ML-r2SCAN meta-GGA gives Tm2MoO6 (Aem2) (remark: without LO-TO splitting) a top zone-centre optical mode of 920 cm-1.
ML-r2SCAN meta-GGA gives Li$_{2}$Ge$_{4}$S$_{9}$ (Imm2) (remark: without LO-TO splitting) a top zone-centre optical mode of 479 cm-1.
ML-r²SCAN+rVV10 gives Ba$_{4}$ICl$_{3}$F$_{4}$ (Ima2) (remark: without LO-TO splitting) a top zone-centre optical mode of 294 cm-1.
ML-r2SCAN meta-GGA predicts that InGaCuSiGeN$_{5}$ (P2$_{1}$/c) (remark: without LO-TO splitting) has a top zone-centre optical mode of 924 cm-1.
ML-r²SCAN+rVV10 predicts that RbPrCdBi6Te12 (C2/c) (remark: without LO-TO splitting) has a top zone-centre optical mode of 151 cm-1.
ML-r2SCAN meta-GGA predicts that Sc$_{5}$Tl$_{3}$Zn$_{2}$S$_{11}$ (P2$_{1}$) (remark: without LO-TO splitting) has a top zone-centre optical mode of 375 cm-1.
ML-r2SCAN meta-GGA gives Sc$_{8}$VSi$_{7}$O$_{28}$ (Cm) (remark: without LO-TO splitting) a top zone-centre optical mode of 1079 cm-1.
ML-r2SCAN meta-GGA predicts that CaRuSiSe$_{5}$ (Pm) (remark: without LO-TO splitting) has a top zone-centre optical mode of 458 cm-1.